Estimated by a model fitted to DFT

orthorhombic Ag3AsS4(010) covered by hexagonal LaCu2(10-10) / ML-estimated r2SCAN+rVV10 (remark: this method failed a lab check: work of separation) / work of separation W_sep: 2.84 J m-2
rhombohedral Bi2Te3(0001) covered by face-centered cubic Au(111) / ML-estimated r2SCAN+rVV10 (remark: this method failed a lab check: work of separation) / work of separation W_sep: 0.69 J m-2
NaCl-type NaI(100) covered by cubic V3Sb(100) / ML-estimated r2SCAN+rVV10 (remark: this method failed a lab check: work of separation) / work of separation W_sep: 0.47 J m-2
orthorhombic SrHfO3(010) covered by cubic Ca(110) / ML-estimated r2SCAN+rVV10 (remark: this method failed a lab check: work of separation) / work of separation W_sep: 1.4 J m-2